| formula | symmetry | case | functional | remark | result |
|---|---|---|---|---|---|
| K₂HgAl₉Se₉ | P3m1 | - | ML-r2SCAN | - | hole effective mass 0.97 mₑ |
| ZnSn₂ | Fm3̄m | - | ML-PBEsol + spin-orbit coupling | - | electron-phonon resistivity at 300 K 12.3 μΩ cm |
| SrWNF₅ | P2₁ | - | ML-HSE06 | - | static εr 7.5 |
| amorphous SiO₂/HfO₂ gate stack with 50% Tb–50% Zr oxide dipole layer | - | - | ML-r2SCAN | a learned potential made the glass; this method failed a lab check; the HfO2 is largely crystalline | change in threshold voltage -0.247 V |
| TaN(100)/1L MoSi₂N₄ | - | - | ML-r2SCAN+rVV10 with HSE06 band edges | this method failed a lab check | n-type Schottky barrier height -0.15 eV |
| cubic NaCl(100)/tetragonal SnO(001) junction | - | - | ML-r2SCAN+rVV10 with HSE06 band edges | - | valence band offset of NaCl with respect to SnO -3.32 eV |
| ZrB₁₂/AlGaSb₂(001) contact | - | - | ML-r2SCAN | - | energy per unit interface area 1.20 J/m² |
| Zn3Rh | Immm | (013) surface | ML-LDA | - | vacuum work function 4.71 eV |
| NiHf(AsO₄)₂ | I4̄m2 | - | ML-r2SCAN | without LO-TO splitting | maximum zone-center phonon frequency (no LO-TO splitting) 931 cm-1 |
| FrMgBr₃ | P6₃/mmc | - | ML-r2SCAN+rVV10 | without LO-TO splitting | maximum zone-center phonon frequency (no LO-TO splitting) 301 cm-1 |
| AgHg2BSe4 | I-4 | Hg on Ag's site, in the growth that favours it most | ML-r2SCAN with HSE06 band edges | further charges may be stable | formation energy (EF = Eg/2) -0.16 eV |
| Re(0001)/YVO₄(110) (zircon type) | - | - | ML-r2SCAN+rVV10 | this method failed a lab check | W_sep 1.21 J/m² |